Surrogate-model predictions for materials that may not exist (not calculations):

A H interstitial (H<sub>i</sub>) in BiAlO<sub>3</sub> (space group No. 161) (Δμ at the growth limit of lowest defect ΔH<sub>f</sub>) was studied in ML-r2SCAN with HSE06 band edges (remark: further charges may be stable), where its ΔE<sub>f</sub>(q = -1) with the Fermi energy at the VBM equals 6.2 eV. Within ML-r2SCAN+rVV10, Sn<sub>2</sub>GaTeS<sub>5</sub> (space group No. 36) is found to have an E<sub>coh</sub> (SOC) of 3.4 eV per atom. Within ML-DFT-r2SCAN, Sc<sub>8</sub>Sn<sub>3</sub>Te<sub>4</sub>Se (space group No. 166) is found to have a reflectance at a wavelength of 633 nm of 42 %. Na<sub>5</sub>YF<sub>8</sub> (space group No. 119) was studied in ML-DFT-r2SCAN, where its estimated hydrostatic deformation potential of the lowest direct gap (dE/d ln V) equals -4.8 eV. SrZrGeO<sub>5</sub> (space group No. 14) was studied in ML-r2SCAN with spin–orbit coupling, where its SOC-induced valence-band spin splitting equals 0.0 meV. strontium selenate (space group No. 63) was studied in ML-DFT-r2SCAN, where its electron polaron binding energy E<sub>p</sub> equals 143 meV. Within ML-DFT-r2SCAN, Cu<sub>2</sub>Zn<sub>5</sub>Ga<sub>9</sub> (space group No. 139) is found to have an interband part of Im ε(ω) at a photon energy of 0.5 eV of 164. Within ML-DFT-r2SCAN, Cu<sub>5</sub>Sn<sub>2</sub> (space group No. 72) is found to have a T<sub>vis</sub> of a 10 nm film of 34 %.